I-42d SiO2(001) on Fm-3m BaS(100) by ML-r2SCAN+rVV10 with HSE06 band edges => valence band lineup (SiO$_2$ measured from BaS) -3.13 eV